Approximate values: calculated results with some random noise added.

This section concerns a bilayer with WSTe on top of ZrS2 (remark: unreliable, as it has next to no gap), whose CBO (top layer − the bottom layer) in approximate r²SCAN+rVV10 with HSE06 band edges is 1.3 eV.
Note that the approximate HSE06 Eb (energy released on pairing) for neutral pair from neutral constituents for a F–B defect pair (F(i)–B(Si)) in 4H-SiC (remark: B_Si–F_i can rearrange into a lower defect) is 3.81 eV.
With exchange and correlation described by approximate r²SCAN, the upper limit on E_mig for (1 0 0) in-plane diffusion for vacancy-assisted diffusion of substitutional S on O sites in θ-Al2O3 (C2/m, charge state +2) is about 3.37 eV.
With exchange and correlation described by approximate r²SCAN, the minimum segregation energy for the Ag impurity in Ta at T = 400 K is -0.2 eV.
